These calculated values have been blurred a little, so none is exact

hexagonal La2O3, complex of Y at a La site and a V_O vacancy by approximate HSE06 → E(+1/0) − E_VBM 4.53 eV
zinc-blende InP, Zn substituting for In as a nearest neighbour of P on the In sublattice by approximate HSE06 → binding energy with pair and constituents neutral 1.51 eV